Approximate values from a learned model for materials that may not exist:

Zr7CeO16 [P1] by ML-r2SCAN and HSE06 → high-frequency dielectric constant 4.79
Tm2BaS4 [Pnma] by ML-HSE06 → high-frequency dielectric constant 5.30
MgLaBaAsO6 [P42/mmc] by ML-HSE06 → high-frequency dielectric constant 3.95
WCa3O5Cl2 [Pnma] by ML-r²SCAN → high-frequency dielectric constant 3.23
Th(CO3)2 [C2/c] by ML-r2SCANh → high-frequency dielectric constant 2.99
Zn9Mg10Ca5Se48 [R-3] by ML-r²SCAN → clamped-ion permittivity ε_∞ computed with the r2SCAN functional 7.12
Sc4La2Ba6O15 [Cc] by ML-r²SCAN → high-frequency dielectric constant 4.22
BiCuZrO4 [Imma] by ML-HSE06 → high-frequency dielectric constant 5.14
Ba2Ge3O8 [C2/m] by ML-r²SCAN → high-frequency dielectric constant 3.55
Fr2HgO2 [P42/mnm] by ML-r2SCAN and HSE06 → high-frequency dielectric constant 3.26
Mo2FeRbO8 [C2/c] by ML-r2SCAN+U and HSE06 → high-frequency dielectric constant 3.28
NiGaO4TeF [Pcca] by ML-HSE06 → high-frequency dielectric constant 3.70
BaHfAl2O6 [R-3c] by ML-r²SCAN → clamped-ion permittivity ε_∞ computed with the r2SCAN functional 3.20
RuFeCs4O6 [P2/c] by ML-r²SCAN → clamped-ion permittivity ε_∞ computed with the r2SCAN functional 4.39
VSiF6 [R-3] by ML-HSE06 → high-frequency dielectric constant 2.07
ThTe2 [P23] by ML-HSE06 → high-frequency dielectric constant 12.5
C7H3NO4Zn [I-4m2] by ML-r²SCAN → high-frequency dielectric constant 2.78
Ac4La2WSe4O8 [P-1] by ML-r²SCAN → high-frequency dielectric constant 5.68
AlIn2CoO6 [Amm2] by ML-r²SCAN → high-frequency dielectric constant 4.87
C20H20S4Sn [I-4] by ML-r²SCAN → clamped-ion permittivity ε_∞ computed with the r2SCAN functional 3.10
Cs3AsTeSeS2 [P21/c] by ML-r²SCAN → clamped-ion permittivity ε_∞ computed with the r2SCAN functional 3.66
LaAcC2O6 [C2/c] by ML-HSE06 → high-frequency dielectric constant 3.18
LaGa6Al5Nb3O24 [Cm] by ML-r2SCANh → high-frequency dielectric constant 4.12
NaBO2 [R-3m] by ML-r²SCAN → high-frequency dielectric constant 2.30
sperrylite (PtAs2) by ML-r²SCAN → high-frequency dielectric constant 23.9
FrNaAsRh5S11 [P-1] by ML-r²SCAN → high-frequency dielectric constant 9.8
MnMg2Se3 [Imm2] by ML-HSE06 → high-frequency dielectric constant 4.54
Cs3PrF6 [Fm-3m] by ML-HSE06 → high-frequency dielectric constant 2.05
Na2AlZnCl4F3 [P42/m] by ML-r2SCAN and HSE06 → high-frequency dielectric constant 2.41
Zn3MgS4 [P-43m] by ML-r²SCAN → high-frequency dielectric constant 4.97
Fe2CaCsO4 [P21] by ML-r2SCANh → high-frequency dielectric constant 3.84
NbSiAsSe6 [P-1] by ML-r²SCAN → clamped-ion permittivity ε_∞ computed with the r2SCAN functional 8.2